crystal; space group; method; remark; result
C1 Ga1 Y1(1 3 0) surface; Cmcm; ML-r2SCAN+rVV10; -; E_vac − E_F 3.53 eV
Mo(110) coating on IrO2(110); -; ML-r2SCAN+rVV10; this method failed a lab check; work of separation 4.10 J/m2